1. amorphous Cu51Al49 oxide: ML-r2SCAN+rVV10 (remark: a learned potential made the glass) Young's modulus 111 GPa
2. amorphous Ga22Ge38Te21Se19: ML-r2SCAN+rVV10 (remark: a learned potential made the glass) Young's modulus 45.5 GPa
3. amorphous Co21Si65C14 (1.357 g/cm3): ML-r2SCAN+rVV10 (remark: a learned potential made the glass) Young's modulus 58 GPa
4. amorphous (La2O3)0.73(Al2O3)0.27: ML-r2SCAN+rVV10 (remark: a learned potential made the glass) Young's modulus 84 GPa
5. amorphous As16Sb50Te34: ML-r2SCAN+rVV10 (remark: a learned potential made the glass) Young's modulus 25.7 GPa
6. amorphous Zn42Ga14Se44: ML-r2SCAN+rVV10 (remark: a learned potential made the glass) Young's modulus 47.6 GPa
7. amorphous Si0.68La0.32O0.566N0.849: ML-r2SCAN+rVV10 (remark: a learned potential made the glass) Young's modulus 122 GPa
8. Mo76Ta24 glass: ML-r²SCAN (remark: a learned potential made the glass; the modulus is about 15% above a fully relaxed glass's) Young's modulus 161 GPa
9. amorphous Hf64Lu22B14 oxynitride with 16% N: ML-r2SCAN+rVV10 (remark: a learned potential made the glass) Young's modulus 136 GPa
10. amorphous (ZrO2)0.552(CaO)0.299(B2O3)0.149: ML-r2SCAN+rVV10 (remark: a learned potential made the glass) Young's modulus 98 GPa
11. amorphous (TiO2)0.734(Nb2O5)0.19(La2O3)0.076: ML-r2SCAN+rVV10 (remark: a learned potential made the glass) Young's modulus 101 GPa
12. amorphous Si23C74N3 (at.%, 2.393 g/cm3): ML-r2SCAN+rVV10 (remark: a learned potential made the glass) Young's modulus 214 GPa
13. amorphous Hf0.82Si0.18O0.8N0.8: ML-r2SCAN+rVV10 (remark: a learned potential made the glass) Young's modulus 161 GPa
14. amorphous Y38Al33P29 oxide: ML-r2SCAN+rVV10 (remark: a learned potential made the glass) Young's modulus 95 GPa
15. amorphous (SnO2)0.407(ZnO)0.316(In2O3)0.13(MgO)0.147: ML-r2SCAN+rVV10 (remark: a learned potential made the glass) Young's modulus 116 GPa
16. amorphous Mg20C71N9 (3.048 g/cm3): ML-r2SCAN+rVV10 (remark: a learned potential made the glass) Young's modulus 420 GPa